Estimates, from a fitted model

Columns: ML-estimated total thermal conductivity [W/(m K)]; ML-estimated enthalpy of formation [eV atom⁻¹]; ML-estimated shear modulus [GPa]; ML-estimated melting point [K]
K4SnCl6: 0.69 -1.90 7.7 720
K7SmSb2S8: 0.8 -1.30 11.2 1059
Co0.71CuSn1.29S4: 1.3 -0.54 31.9 1074
Ga2Se1.06Te1.94: 1.9 -0.61 19.1 1120
BaGa4O7: 3.5 -2.46 45.3 1888
Sr2CaO2F2: 2.5 -3.62 45.4 1927
Ti0.177Ge0.708Cr0.112O0.0018: 10 -0.27 85 1235
Nb0.909B1.7Al0.3: 54 -0.72 189 2797